Machine-learning estimates for possibly hypothetical materials

orthorhombic Y₅ScIn₆ in Immm, (011) slab by ML-r2SCAN -> vacuum work function 3.43 eV
a-SiO₂/a-HfO₂ (oxide layer: 75% Ba + 25% B) by ML-r2SCAN (remark: a learned potential made the glass; this method failed a lab check; the HfO2 is largely crystalline) -> Vth shift -1.221 V